formula  symmetry  system  functional  ionization energy [eV]
CsKRb2Ga2I6  Fmmm  (010) face  ML-r²SCAN+rVV10  4.9
AlPTe2O8  P21/c  (100) surface  ML-r²SCAN+D4  7.4
P3O6(AsO4)  P-4m2  (001) face  ML-r²SCAN+rVV10  8.9
Na2Hf3O6(O2)  C2/m  (100) face  ML-r²SCAN  4.9